Li$_{2}$NiGe (#216); ML-r2SCAN meta-GGA; phonon-limited resistivity at 300 K 12.0 μΩ cm
LuHfC$_{2}$ (#166); ML-r2SCAN meta-GGA; phonon-limited resistivity at 300 K 11.3 μΩ cm
MoMnRh6 (P4/mmm); ML-DFT (PBEsol); phonon-limited resistivity at 300 K 15.8 μΩ cm
Hf$_{8}$Ti$_{4}$VN$_{10}$ (#12); ML-r2SCAN meta-GGA; phonon-limited resistivity at 300 K 58 μΩ cm
LuOsPd (P63/mmc); ML-r2SCAN meta-GGA; phonon-limited resistivity at 300 K 27.0 μΩ cm
Li$_{2}$CdPb (#216); ML-r2SCAN meta-GGA; phonon-limited resistivity at 300 K 34.0 μΩ cm
Au$_{3}$Zn (#142); ML-DFT (PBEsol); phonon-limited resistivity at 300 K 9.9 μΩ cm
La$_{3}$Ni$_{4}$ (#148); ML-r2SCAN meta-GGA; phonon-limited resistivity at 300 K 137 μΩ cm
ReRuAlSi$_{2}$ (#156); ML-r2SCAN meta-GGA; phonon-limited resistivity at 300 K 27.9 μΩ cm
SrIn$_{2}$Pd (#63); ML-r2SCAN meta-GGA; phonon-limited resistivity at 300 K 20.3 μΩ cm
ZrAgNi (P63/mmc); ML-r2SCAN meta-GGA; phonon-limited resistivity at 300 K 25.0 μΩ cm
Pr (praseodymium) (#225); ML-r2SCAN meta-GGA; phonon-limited resistivity at 300 K 35.7 μΩ cm
BaCuIn2 (Amm2); ML-PBEsol with spin–orbit coupling; phonon-limited resistivity at 300 K 45.5 μΩ cm
Ti$_{3}$As (#223); ML-DFT (PBEsol); phonon-limited resistivity at 300 K 90 μΩ cm
ZrPd2Si2 (I4/mmm); ML-r2SCAN meta-GGA; phonon-limited resistivity at 300 K 15.2 μΩ cm
Cr$_{2}$RhSe$_{4}$ (#227); ML-PBEsol with spin–orbit coupling; phonon-limited resistivity at 300 K 112 μΩ cm
TiAl$_{3}$ (titanium trialuminide) (#225); ML-r2SCAN meta-GGA; phonon-limited resistivity at 300 K 11.0 μΩ cm
YSc$_{2}$GeN$_{4}$ (#16); ML-r2SCAN meta-GGA; phonon-limited resistivity at 300 K 42.0 μΩ cm
Pt$_{2}$Cu$_{3}$ (#166); ML-DFT (PBEsol); phonon-limited resistivity at 300 K 3.86 μΩ cm
Fe$_{2}$Cu$_{2}$Si (#63); ML-DFT (PBEsol); phonon-limited resistivity at 300 K 15.0 μΩ cm
YSc$_{2}$ (#74); ML-r2SCAN meta-GGA; phonon-limited resistivity at 300 K 88 μΩ cm
Lu$_{2}$FeCoC$_{4}$ (#25); ML-r2SCAN meta-GGA; phonon-limited resistivity at 300 K 64 μΩ cm
Ag$_{6}$AlSe$_{2}$ (#107); ML-r2SCAN meta-GGA; phonon-limited resistivity at 300 K 30.9 μΩ cm
Sc$_{4}$In$_{2}$C (#55); ML-r2SCAN meta-GGA; phonon-limited resistivity at 300 K 68 μΩ cm
Na4Sm6Ta10In3Ga2 (P4/mmm); ML-r2SCAN meta-GGA; phonon-limited resistivity at 300 K 79 μΩ cm
Li$_{2}$Ag$_{5}$Cd$_{5}$ (#12); ML-r2SCAN meta-GGA; phonon-limited resistivity at 300 K 5.9 μΩ cm
Cr$_{3}$Ga$_{2}$Al$_{2}$ (#12); ML-DFT (PBEsol); phonon-limited resistivity at 300 K 80 μΩ cm
RuSn$_{2}$ (#140); ML-DFT (PBEsol); phonon-limited resistivity at 300 K 19.8 μΩ cm
AlGa$_{4}$CuAg$_{7}$ (#65); ML-r2SCAN meta-GGA; phonon-limited resistivity at 300 K 11.3 μΩ cm
PtMg$_{2}$ (#225); ML-PBEsol with spin–orbit coupling; phonon-limited resistivity at 300 K 7.2 μΩ cm
Ga$_{11}$Sn$_{3}$C (#164); ML-PBEsol with spin–orbit coupling; phonon-limited resistivity at 300 K 27.7 μΩ cm
Ag$_{2}$GaAl (#25); ML-r2SCAN meta-GGA; phonon-limited resistivity at 300 K 8.9 μΩ cm